Rough figures, taken from calculations and perturbed at random.

Approximate DFT-HSE06 predicts the pairing energy (energy released on pairing) for EF at the VBM for a complex of phosphorus at the nitrogen position and a gallium interstitial in wurtzite GaN (P63mc, #186) to be about 0.72 eV.
[approximate PBE0] The pairing energy (energy released on pairing) for F_O^+1 + La_Hf^0 → (F_O-La_Hf)^+1 for F on O's site next to La on Hf's site in HfSiO4 (I41/amd) is about 0.34 eV.
What does approximate DFT-HSE06 give for the pairing energy (energy released on pairing) for EF at midgap of a complex of phosphorus at the germanium position and an interstitial fluorine atom in zincblende Si0.5Ge0.5 (compositionally ordered alloy) (remark: F_i can rearrange into a lower defect)? about 0.54 eV.
Approximate DFT-HSE06 | a complex of magnesium at the aluminum position and an interstitial copper atom in sapphire (Al2O3) (remark: Mg_Al–Cu_i can rearrange into a lower defect) | pairing energy (energy released on pairing) for EF at midgap | about 1.05 eV
